Values estimated by a neural network for possibly hypothetical materials (not first-principles results).

When triclinic BaSb2InSe3Ge in P1 (calculated at 300 K) is calculated with ML-r2SCAN+rVV10, the isotopically pure lattice thermal conductivity is 0.6 W/(m K). When SrAl2O4 in P6322 is calculated with ML-r2SCAN, the mean lattice thermal conductivity with one isotope of each element at 300 K by the Boltzmann equation in r2SCAN is 2.2 W/(m K). When CaMgSn2Se4 in P2/m (at 300 K) is calculated with ML-r2SCAN+rVV10, the isotopically pure lattice thermal conductivity is 1.3 W/(m K). We ran ML-r2SCAN+rVV10 on triclinic Ra2ZnIn2Se10 in P-1 and found that its mean lattice thermal conductivity with one isotope of each element at 300 K by the Boltzmann equation in r2SCAN is 0.7 W/(m K). We ran ML-r2SCAN on rhombohedral Ba7Pt(CoO3)6 in R-3 (calculated at 300 K) and found that its isotopically pure lattice thermal conductivity is 1.8 W/(m K). We ran ML-r2SCAN on HfO(C2O4) in Pnma (at 300 K) and found that its isotopically pure lattice thermal conductivity is 4 W/(m K). When orthorhombic LaMn3Nb6O15 in Pccn (calculated at 300 K) is calculated with ML-r2SCAN+U, the isotopically pure lattice thermal conductivity is 5 W/(m K). We ran ML-r2SCAN on tetragonal AgBaCdSiSe4 in I-4 (calculated at 300 K) and found that its isotopically pure lattice thermal conductivity is 0.5 W/(m K). When orthorhombic Fe2GeO4 in Pnma (calculated at 300 K) is calculated with ML-r2SCAN+U, the isotopically pure lattice thermal conductivity is 5 W/(m K). We ran ML-r2SCAN on AlNb3O9 in P21 and found that its mean lattice thermal conductivity with one isotope of each element at 300 K by the Boltzmann equation in r2SCAN is 2.2 W/(m K). When monoclinic ordered BaTe0.25Se0.25S0.5 in P2/m (calculated at 300 K) is calculated with ML-r2SCAN+rVV10, the isotopically pure lattice thermal conductivity is 3 W/(m K). When monoclinic Bi2CuCoO6 in P21/m (calculated at 300 K) is calculated with ML-r2SCAN+U, the isotopically pure lattice thermal conductivity is 3.1 W/(m K). We ran ML-r2SCAN on Ag2InFeO4 in P-3m1 (at 300 K) and found that its isotopically pure lattice thermal conductivity is 16 W/(m K). When orthorhombic C4H8CrO5 in Imm2 (calculated at 300 K) is calculated with ML-r2SCAN+U, the isotopically pure lattice thermal conductivity is 1.8 W/(m K). We ran ML-r2SCAN on monoclinic Rb3YSiBrF13 in P21/m (calculated at 300 K) and found that its isotopically pure lattice thermal conductivity is 0.6 W/(m K). When hexagonal NaGeAs in P63mc (temperature: 300) is calculated with ML-r2SCAN, the mean lattice thermal conductivity with one isotope of each element at 300 K by the Boltzmann equation in r2SCAN is 4 W/(m K). When orthorhombic Be3Al4Ga2Sn3N12 in Pmn21 (calculated at 300 K) is calculated with ML-r2SCAN+rVV10, the isotopically pure lattice thermal conductivity is 34 W/(m K). When Rb2TiHF7 in P21/m (at 300 K) is calculated with ML-r2SCAN, the isotopically pure lattice thermal conductivity is 0.7 W/(m K). We ran ML-r2SCAN+rVV10 on Pr2Ge2O7 in Fd-3m (temperature: 300) and found that its mean lattice thermal conductivity with one isotope of each element at 300 K by the Boltzmann equation in r2SCAN is 6 W/(m K). When Fe2(TeO3)3 in P63/m (at 300 K) is calculated with ML-r2SCAN, the isotopically pure lattice thermal conductivity is 2.4 W/(m K). We ran ML-r2SCAN on Y2Be2SiO7 in Pna21 and found that its mean lattice thermal conductivity with one isotope of each element at 300 K by the Boltzmann equation in r2SCAN is 5 W/(m K). When monoclinic AlTlNi2S4 in C2/c (calculated at 300 K) is calculated with ML-r2SCAN, the isotopically pure lattice thermal conductivity is 0.8 W/(m K). When rhombohedral NaMg3BiO6 in R-3c (calculated at 300 K) is calculated with ML-r2SCAN, the isotopically pure lattice thermal conductivity is 4 W/(m K). We ran ML-r2SCAN+rVV10 on tetragonal ordered MgSn0.5Si0.5As2 in I-4 (calculated at 300 K) and found that its isotopically pure lattice thermal conductivity is 14 W/(m K). We ran ML-r2SCAN+rVV10 on Cs2BiGe in C2 (temperature: 300) and found that its mean lattice thermal conductivity with one isotope of each element at 300 K by the Boltzmann equation in r2SCAN is 0.24 W/(m K). When triclinic Ge7Si25 in P1 (calculated at 300 K) is calculated with ML-r2SCAN, the isotopically pure lattice thermal conductivity is 44 W/(m K). When triclinic NiAuF5 in P-1 (calculated at 300 K) is calculated with ML-r2SCAN, the isotopically pure lattice thermal conductivity is 3.0 W/(m K). We ran ML-r2SCAN on rhombohedral B13As2 in R-3m (calculated at 300 K) and found that its isotopically pure lattice thermal conductivity is 116 W/(m K). We ran ML-r2SCAN on monoclinic ordered Sc0.75Al0.25N in Cm and found that its mean lattice thermal conductivity with one isotope of each element at 300 K by the Boltzmann equation in r2SCAN is 39 W/(m K). We ran ML-r2SCAN+rVV10 on triclinic RaSrNdBiO6 in P-1 and found that its mean lattice thermal conductivity with one isotope of each element at 300 K by the Boltzmann equation in r2SCAN is 1.5 W/(m K). We ran ML-r2SCAN on monoclinic AuAsO4 in C2/c and found that its mean lattice thermal conductivity with one isotope of each element at 300 K by the Boltzmann equation in r2SCAN is 8 W/(m K). We ran ML-r2SCAN on orthorhombic CaGa2O4 in Imma (calculated at 300 K) and found that its isotopically pure lattice thermal conductivity is 9 W/(m K).